Surrogate-model predictions

crystal; symmetry; system; theory; remark; result
4H-silicon carbide; -; (O(C)–Bi(Si)) defect complex; surrogate hybrid DFT (HSE06); -; complex binding energy (Bi(Si)[1+] + O(C)[0] ⇌ (Bi(Si)-O(C))[1+], positive = bound) 2.36 eV
wurtzite aluminum nitride; P63mc, no. 186; (Cr(i)–Sn(Al)) defect complex; ML-predicted hybrid DFT (HSE06); -; complex binding energy (neutral pair from neutral constituents, positive = bound) 1.16 eV
ferroelectric orthorhombic hafnium oxide; -; (Mn(Hf)–Fe(Hf)) defect complex; ML-estimated hybrid DFT (HSE06); shallow levels aren't counted; donor level (1+/0) above Ev 1.13 eV
theta-alumina; -; (O(i)–Vac(Al)) defect complex; surrogate hybrid DFT (HSE06); -; complex binding energy (Vac(Al)[0] + O(i)[1+] ⇌ (Vac(Al)-O(i))[1+], positive = bound) 2.77 eV
diamond cubic Si; Fd-3m; Te on Si's site next to interstitial Be; ML-predicted hybrid DFT (HSE06); -; complex binding energy (EF at the CBM, positive = bound) 0.77 eV
cubic gallium arsenide; -; (Sr(Ga)–C(As)) defect complex; surrogate hybrid DFT (HSE06); -; complex binding energy (C(As)[1-] + Sr(Ga)[1+] ⇌ (C(As)-Sr(Ga))[0], positive = bound) 0.76 eV
InGaZnO4; P2/m; Mg on In's site next to Te on O's site, an ordered alloy; estimated hybrid DFT (HSE06); -; complex binding energy (Mg(In)[1-] + Te(O)[4+] ⇌ (Mg(In)-Te(O))[3+], positive = bound) 2.4 eV
zinc-blende indium phosphide; -; (Ca(In)–C(P)) defect complex; estimated hybrid DFT (HSE06); shallow levels aren't counted; double donor level (2+/1+) below Ec 1.34 eV
rutile tin dioxide; P42/mnm, no. 136; vanadium interstitial next to tin-site cadmium; ML-hybrid DFT (HSE06); -; complex binding energy (EF at the CBM, positive = bound) 2.08 eV
diamond-cubic germanium; Fd-3m, no. 227; (Pd(Ge)–Cd(Ge)) defect complex; ML-hybrid DFT (HSE06); -; complex binding energy (neutral pair from neutral constituents, positive = bound) 1.24 eV
cubic yttrium oxide; Ia-3, no. 206; (Zn(Y)–Hf(Y)) defect complex; ML-hybrid DFT (HSE06); shallow levels aren't counted; donor level (1+/0) above Ev 0.84 eV
cubic aluminum arsenide; -; (Na(i)–H(i)) defect complex; ML-predicted hybrid DFT (HSE06); shallow levels aren't counted; transition level (2+/0) above Ev 0.54 eV